Estimates for ideal, clean interfaces

compound & theory & remark & work of separation [J m⁻²] \\
\hline
bcc Na(110)/cubic Co2MnSi(110) stack & ML-r2SCAN+rVV10 & - & 1.41 \\
Pm-3m ScAl3(110) on Pm-3m FeCo(110) & ML-r2SCAN+rVV10 & - & 3.65 \\
1T-PtTe2(0001)/rhombohedral Al2O3(0001) stack & ML-r2SCAN+rVV10 & this method failed a lab check: work of separation & 0.49 \\
cubic Yb(100)/cubic ScAl3(100) stack & ML-r2SCAN+rVV10 & - & 2.05 \\
Fm-3m Pd(111) on C2/c Al2Ge2O7(11-1) & ML-r2SCAN+rVV10 & this method failed a lab check: work of separation & 1.05 \\
bcc Nb(110)/trigonal AgScSe2(10-10) stack & ML-r2SCAN+rVV10 & this method failed a lab check: work of separation & 2.37 \\
cubic DyH2(110)/orthorhombic Na2PtO2(010) stack & ML-r2SCAN+rVV10 & this method failed a lab check: work of separation & 1.12 \\
Im-3m Li(110) on P213 RuGe(100) & ML-r2SCAN+rVV10 & this method failed a lab check: work of separation & 2.14 \\